Q: What does ML-r2SCAN+rVV10 give for CuGaSnS4 (Imma, no. 74)?
A: The average electron effective mass is 0.35 m_e.

Q: What does ML-DFT-r2SCAN give for Ca2MoN3 (P-1)?
A: The average electron effective mass is 1.05 m_e.

Q: What does ML-DFT-r2SCAN give for KSc(SeO4)2 (P-3m1, no. 164)?
A: The average electron effective mass is 0.98 m_e.

Task: estimate the ML-DFT-r2SCAN result for TiNbRuO6 (P-1).
Answer: average electron effective mass 2.71 m_e

Task: estimate the ML-DFT-r2SCAN result for Fr5Rb10Pu3O18 (C2/m, no. 12).
Answer: average electron effective mass 24.2 m_e

Task: estimate the ML-DFT-r2SCAN result for CaCo2O4 (Fd-3m, no. 227).
Answer: average electron effective mass 1.40 m_e

Q: What does ML-r2SCAN+rVV10 give for Ca4Al2(SnO3)(OH)12·5H2O (P1)?
A: The average electron effective mass is 0.54 m_e.

Task: estimate the ML-r2SCAN+U result for Ni3V2O8 (P21/c).
Answer: average electron effective mass 8.8 m_e

Task: estimate the ML-r2SCAN+rVV10 result for LiLu2CuSe4 (Pm).
Answer: average electron effective mass 0.55 m_e

Task: estimate the ML-r2SCAN+rVV10 result for ordered Ba0.5Sr0.5Tb2Te4 (Cccm, no. 66).
Answer: average electron effective mass 0.42 m_e

Task: estimate the ML-r2SCAN+rVV10 result for C13H20Au3 (P-1).
Answer: average electron effective mass 1.13 m_e

Q: What does ML-DFT-r2SCAN give for La3CrSe6 (Pnnm, no. 58)?
A: The average electron effective mass is 0.48 m_e.

Task: estimate the ML-DFT-r2SCAN result for La3Lu2Cu3S2O7 (P2_1/c, no. 14).
Answer: average electron effective mass 0.79 m_e

Q: What does ML-DFT-r2SCAN give for CdHf2O5 (Cc, no. 9)?
A: The average electron effective mass is 0.49 m_e.

Task: estimate the ML-r2SCAN+U result for NdAsO3 (P-1, no. 2).
Answer: average electron effective mass 1.39 m_e

Task: estimate the ML-r2SCAN+rVV10 result for Na2LiCaF5 (Fmmm, no. 69).
Answer: average electron effective mass 0.63 m_e

Q: What does ML-DFT-r2SCAN give for HgB2Se4 (Fd-3m, no. 227)?
A: The average electron effective mass is 0.187 m_e.

Q: What does ML-r2SCAN+rVV10 give for Mg2GaCr3S8 (R-3m, no. 166)?
A: The average electron effective mass is 0.71 m_e.

Task: estimate the ML-DFT-r2SCAN result for BaNdCuTe3 (Cmcm).
Answer: average electron effective mass 0.51 m_e

Q: What does ML-DFT-r2SCAN give for Sc3Ni3Se4 (I-43d)?
A: The average electron effective mass is 1.80 m_e.

Q: What does ML-DFT-r2SCAN give for NaBaPtH3 (P6_3/mmc, no. 194)?
A: The average electron effective mass is 0.51 m_e.

Q: What does ML-r2SCAN+rVV10 give for P6H16Ag2Cl4N2 (P2_1/c, no. 14)?
A: The average electron effective mass is 0.98 m_e.

Q: What does ML-r2SCAN+rVV10 give for Mg2Al2Se2S3 (P-3m1, no. 164)?
A: The average electron effective mass is 0.41 m_e.

Q: What does ML-r2SCAN+U give for PdYbF5 (I222, no. 23)?
A: The average electron effective mass is 43 m_e.